Surrogate-model predictions

When a defect pair of a potassium-for-hafnium substitution and an arsenic-for-oxygen substitution in monoclinic hafnia (P21/c) is calculated with ML-predicted HSE06, the binding energy E_b (isolated defects minus complex) for As_O^- + K_Hf^3- ⇌ (As_O-K_Hf)^4- is -0.39 eV.
When Be on Ga's site next to Sr on Ga's site in wurtzite GaN (P63mc) is calculated with ML-predicted HSE06, the binding energy E_b (isolated defects minus complex) for neutral defects is 1.27 eV.
We ran ML-predicted HSE06 on a defect pair of interstitial nitrogen and a tantalum-for-aluminum substitution in wurtzite aluminum nitride (P63mc) and found that its binding energy E_b (isolated defects minus complex) for Fermi level in the middle of the gap is 2.47 eV.
When a defect pair of a niobium-for-zirconium substitution and a magnesium-for-zirconium substitution in monoclinic zirconium dioxide is calculated with ML-HSE06, the binding energy E_b (isolated defects minus complex) for Fermi level at the conduction band minimum is -0.3 eV.
When a defect pair of interstitial lithium and a germanium-for-silicon substitution in α-quartz silica (P3221) is calculated with estimated HSE06, the binding energy E_b (isolated defects minus complex) for neutral defects is 1.8 eV.
We ran surrogate HSE06 on a defect pair of interstitial lithium and a silicon-for-oxygen substitution in monoclinic gallium(III) oxide and found that its binding energy E_b (isolated defects minus complex) for Fermi level at the conduction band minimum is 1.19 eV.
When Zn on Al's site next to interstitial Be in θ-Al2O3 (C2/m) is calculated with ML-estimated HSE06, the binding energy E_b (isolated defects minus complex) for Fermi level in the middle of the gap is 1.62 eV.
When a defect pair of interstitial vanadium and carbon on a lattice site in diamond cubic silicon (Fd-3m) is calculated with ML-HSE06, the binding energy E_b (isolated defects minus complex) for C_Si^0 + vanadium_i^0 ⇌ (C_Si-vanadium_i)^0 is 0.26 eV.
When K on Si's site next to interstitial K in 4H-SiC (P63mc) is calculated with surrogate HSE06, the binding energy E_b (isolated defects minus complex) for K_Si^2- + K_i^+ ⇌ (K_Si-K_i)^- is 1.64 eV.
We ran ML-predicted HSE06 on a defect pair of interstitial copper and a zirconium-for-gallium substitution in cubic gallium arsenide and found that its binding energy E_b (isolated defects minus complex) for Fermi level at the valence band maximum is -0.12 eV.